ML estimates for materials that may not exist (not simulated directly)

compound & space group & system & functional & remark & result \\
\hline
C$_{22}$H$_{32}$N$_4$O$_4$ & P-1 & (001) slab, from the bulk band edges & ML-HSE06 & - & E$_{vac}$ − E$_{VBM}$ 5.7 eV \\
Mg$_3$InN$_3$ & P6$_3$/mmc & carbon incorporated on the nitrogen sublattice, at the defect's most favorable μ limit & ML-r²SCAN with HSE06 band edges & further charges may be stable & formation energy (E$_F$ = E$_g$/2) 3.5 eV \\
BaTi$_2$O$_4$ & P-1 & - & ML-r²SCAN+U & without LO-TO splitting & top zone-centre optical mode 654 cm-1 \\
KY4Tl3Fe4Cl24 & P-1 & - & ML-r²SCAN+U+rVV10 & - & effective hole mass 35 m₀ \\